Learned estimates of DFT results for real and hypothetical materials (not first-principles results):

Calculations on interstitial O in ZrCO4 [I41/a] with ML-r²SCAN with HSE06 band edges (remark: further charges may be stable) yield a (+/0) charge transition level above the VBM of 1.22 eV.
With an ML model of a learned potential, we obtain for Si₀.₆₇La₀.₁₈Sc₀.₁₅O₀.₉₉₅N₀.₅₆ glass a volumetric mass density of 3.66 g/cm³.
Calculations on KGaMo₂O₈ [Pmn2₁, orthorhombic] with ML-r2SCAN yield a predicted band gap of 4.33 eV.
Calculations on a-HfSiO₄ with a crystalline W₃Zn metal gate, with 2 interfacial O atoms per nm² with ML-r2SCAN (remark: a learned potential made the glass; this method failed a lab check) yield a Φm,eff of 4.42 eV.
With ML-HSE06 + spin-orbit coupling, we obtain for the In₀.₆₈₇₅Al₀.₃₁₂₅As₀.₉₃₇₅Sb₀.₀₆₂₅/AlAsSb (Sb fraction 0.8125) interface, pseudomorphic on InP(001) (remark: this method failed a lab check) a CBO (AlAs₀.₁₈₇₅Sb₀.₈₁₂₅ − In₀.₆₈₇₅Al₀.₃₁₂₅As₀.₉₃₇₅Sb₀.₀₆₂₅) of 0.67 eV.
Calculations on the N-terminated Ti₃AlN (001) (antiperovskite type)/Pt (001) interface with ML-r²SCAN+rVV10 (remark: this method failed a lab check) yield a work of separation W_sep of 4.80 J/m2.
With ML-r²SCAN with HSE06's shift, we obtain for (GeO₂)₀.₆₈(SiO₂)₀.₃₂ glass (remark: a learned potential made the glass; this method failed a lab check) a predicted optical gap E_opt from Tauc extrapolation of 5.31 eV.
Calculations on (HfO₂)₀.₇₃₁(Al₂O₃)₀.₁₉₈(ZrO₂)₀.₀₇₂ glass with ML-r2SCAN (remark: a learned potential made the glass) yield a static dielectric constant of 16.3.